Properties predicted by machine learning (not first-principles results):

We ran ML-r²SCAN+rVV10 with HSE06 band edges on a CaMg$_{2}$Bi$_{2}$(0001) [P$\bar{3}$m1]/CaCN$_{2}$(11$\bar{2}$0) [R$\bar{3}$m] stack and found that its band offset VBM(CaMg$_{2}$Bi$_{2}$) − VBM(CaCN$_{2}$) is 3.22 eV.

We ran ML-r²SCAN+rVV10 with HSE06 band edges on a MgI$_{2}$(0001) [P$\bar{3}$m1]/Si(111) [Fd$\bar{3}$m] stack, fit 4 and found that its band offset VBM(MgI$_{2}$) − VBM(Si) is -1.82 eV.

When a MoS$_{2}$(0001) [P6$_{3}$/mmc]/PdP$_{2}$O$_{6}$(010) [Pmna] stack is calculated with ML-r²SCAN+rVV10 with HSE06 band edges, the band offset VBM(MoS$_{2}$) − VBM(PdP$_{2}$O$_{6}$) is 2.43 eV.

When a Gd$_{3}$BiO$_{3}$(100) [C2/m]/CaSnO$_{3}$(010) [Pnma] stack is calculated with ML-r²SCAN+rVV10 with HSE06 band edges (remark: 4f levels left out), the band offset VBM(Gd$_{3}$BiO$_{3}$) − VBM(CaSnO$_{3}$) is 4.63 eV.

When a Mg$_{2}$Ge(111) [Fm$\bar{3}$m]/NbFeSb(100) [F$\bar{4}$3m] stack is calculated with ML-r²SCAN+rVV10 with HSE06 band edges, the band offset VBM(Mg$_{2}$Ge) − VBM(NbFeSb) is 0.50 eV.

When a DyCl$_{3}$(001) [Cmcm]/Si$_{2}$N$_{2}$O(010) [Cmc2$_{1}$] stack is calculated with ML-r²SCAN+rVV10 with HSE06 band edges (remark: 4f levels left out), the band offset VBM(DyCl$_{3}$) − VBM(Si$_{2}$N$_{2}$O) is -1.48 eV.

We ran ML-r²SCAN+rVV10 with HSE06 band edges on Pmc21 AlInN2(010) [wurtzite (10-10)] on Pnma Ca2GeO4(100) and found that its band offset VBM(AlInN$_{2}$) − VBM(Ca$_{2}$GeO$_{4}$) is 1.93 eV.

When a ScTaO$_{4}$(010) [P2/c]/GaSe(0001) [P$\bar{6}$m2] stack is calculated with ML-r²SCAN+rVV10 with HSE06 band edges, the band offset VBM(ScTaO$_{4}$) − VBM(GaSe) is -2.54 eV.

We ran ML-r²SCAN+rVV10 with HSE06 band edges on a Ba$_{3}$TiS$_{5}$(001) [I4/mcm]/InAs(100) [F$\bar{4}$3m] stack and found that its band offset VBM(Ba$_{3}$TiS$_{5}$) − VBM(InAs) is -0.60 eV.

We ran ML-r²SCAN+rVV10 with HSE06 band edges on a ZrS$_{2}$(0001) [P$\bar{3}$m1]/Sc$_{2}$O$_{3}$(100) [Ia$\bar{3}$] stack and found that its band offset VBM(ZrS$_{2}$) − VBM(Sc$_{2}$O$_{3}$) is 1.34 eV.

We ran ML-r²SCAN+rVV10 with HSE06 band edges on a SrSnO$_{3}$(001) [Pnma]/BiVO$_{4}$(001) [Pbcn] stack and found that its band offset VBM(SrSnO$_{3}$) − VBM(BiVO$_{4}$) is -0.37 eV.

When a BaZnO$_{2}$(10$\bar{1}$0) [P3$_{1}$21]/La$_{2}$O$_{2}$S(0001) [P$\bar{3}$m1] stack is calculated with ML-r²SCAN+rVV10 with HSE06 band edges, the band offset VBM(BaZnO$_{2}$) − VBM(La$_{2}$O$_{2}$S) is -0.47 eV.

When a PbZrO$_{3}$(001) [Pbam]/Mg$_{2}$Si(111) [Fm$\bar{3}$m] stack is calculated with ML-r²SCAN+rVV10 with HSE06 band edges, the band offset VBM(PbZrO$_{3}$) − VBM(Mg$_{2}$Si) is -3.21 eV.

We ran ML-r²SCAN+rVV10 with HSE06 band edges on a BaF$_{2}$(111) [Fm$\bar{3}$m]/CuInSe$_{2}$(101) [I$\bar{4}$2d] stack and found that its band offset VBM(BaF$_{2}$) − VBM(CuInSe$_{2}$) is -4.46 eV.

We ran ML-r²SCAN+rVV10 with HSE06 band edges on a HfZrO$_{4}$(001) [P2$_{1}$] [ferroelectric hafnia (100)]/SiO$_{2}$(001) [I$\bar{4}$2d] stack and found that its band offset VBM(HfZrO$_{4}$) − VBM(SiO$_{2}$) is 1.15 eV.

We ran ML-r²SCAN+rVV10 with HSE06 band edges on a Ge(111) [Fd$\bar{3}$m]/HoN(100) [Fm$\bar{3}$m] stack, fit 2 (remark: 4f levels left out) and found that its band offset VBM(Ge) − VBM(HoN) is 0.82 eV.

We ran ML-r²SCAN+rVV10 with HSE06 band edges on a NaScO$_{2}$(0001) [R$\bar{3}$m]/SnO$_{2}$(101) [P4$_{2}$/mnm] stack and found that its band offset VBM(NaScO$_{2}$) − VBM(SnO$_{2}$) is 2.29 eV.

When a CdS(11$\bar{2}$0) [P6$_{3}$mc]/SrS(100) [Fm$\bar{3}$m] stack is calculated with ML-r²SCAN+rVV10 with HSE06 band edges, the band offset VBM(CdS) − VBM(SrS) is 0.12 eV.

When a MgO$_{2}$H$_{2}$(0001) [P$\bar{3}$m1]/SrBr$_{2}$(001) [P4/n] stack is calculated with ML-r²SCAN+rVV10 with HSE06 band edges, the band offset VBM(MgO$_{2}$H$_{2}$) − VBM(SrBr$_{2}$) is -0.18 eV.

When P-42m AgIn5Se8(001) on F-43m InP(100) is calculated with ML-r²SCAN+rVV10 with HSE06 band edges, the band offset VBM(AgIn$_{5}$Se$_{8}$) − VBM(InP) is -1.16 eV.

When a ZnSe$_{2}$(100) [Pa$\bar{3}$]/BaTiO$_{3}$(010) [Amm2] stack, fit 2 is calculated with ML-r²SCAN+rVV10 with HSE06 band edges, the band offset VBM(ZnSe$_{2}$) − VBM(BaTiO$_{3}$) is 2.43 eV.

We ran ML-r²SCAN+rVV10 with HSE06 band edges on a ZnO(0001)A [P6$_{3}$mc]/BaSe$_{3}$(001) [P$\bar{4}$2$_{1}$m] stack and found that its band offset VBM(ZnO) − VBM(BaSe$_{3}$) is -1.26 eV.

When a Tm$_{2}$O$_{2}$S(0001) [P$\bar{3}$m1]/SrTiO$_{3}$(100) [Pm$\bar{3}$m] stack is calculated with ML-r²SCAN+rVV10 with HSE06 band edges (remark: 4f levels left out), the band offset VBM(Tm$_{2}$O$_{2}$S) − VBM(SrTiO$_{3}$) is 1.01 eV.

We ran ML-r²SCAN+rVV10 with HSE06 band edges on a SiGe(110) [F$\bar{4}$3m]/GaP(110) [F$\bar{4}$3m] stack and found that its band offset VBM(SiGe) − VBM(GaP) is 0.81 eV.